Estimates for ideal, clean interfaces

We ran estimated r2SCAN+rVV10 on cubic CdTe (111)A with a hexagonal Be (0001) overlayer (remark: this method failed a lab check: work of separation) and found that its ideal work of separation (W_sep) is 0.6 J/m^2.
We ran estimated r2SCAN+rVV10 on Pm-3m SrHg(100) on I-42m Cu2CdGeSe4(001) (remark: this method failed a lab check: work of separation) and found that its ideal work of separation (W_sep) is 2.5 J/m^2.
We ran estimated r2SCAN+rVV10 on orthorhombic LaAsTe (001) with a cubic CaS (100) overlayer and found that its ideal work of separation (W_sep) is 0.8 J/m^2.
When trigonal Ho₂O₂Se (01-11) with an orthorhombic PtGe (001) overlayer is calculated with estimated r2SCAN+rVV10 (remark: this method failed a lab check: work of separation), the ideal work of separation (W_sep) is 1 J/m^2.
We ran estimated r2SCAN+rVV10 on a Hf (0001)/TiC (001) stack (remark: this method has passed no lab check, and failed one on pairs that react) and found that its separation work is 3.5 J/m^2.
When chalcopyrite CuAlTe₂ (110) with a rhombohedral Bi₃Se₄ (0001) overlayer is calculated with estimated r2SCAN+rVV10 (remark: this method failed a lab check: work of separation), the ideal work of separation (W_sep) is 0.5 J/m^2.
When hexagonal LaSeF (10-10) with a defect chalcopyrite ZnAl₂Te₄ (100) overlayer is calculated with estimated r2SCAN+rVV10, the ideal work of separation (W_sep) is 0.3 J/m^2.
We ran estimated r2SCAN+rVV10 on rhombohedral Bi₂Se₃ (0001) with a hexagonal Ru (10-10) overlayer (remark: this method failed a lab check: work of separation) and found that its ideal work of separation (W_sep) is 1.8 J/m^2.